Rough figures, taken from calculations and perturbed at random

* monoclinic HfO2 (space group P21/c), sulfur replacing an oxygen atom beside calcium on the hafnium site: approximate HSE06 (remark: the host may rearrange around Ca_Hf–S_O(+6); Ca_Hf–S_O(+6) may not be converged; the host may rearrange around Ca_Hf(0); the host may rearrange around S_O(+6); S_O(+6) may not be converged) fixed-charge binding energy for Ca_Hf(0) + S_O(+6) → Ca_Hf–S_O(+6) 2.25 eV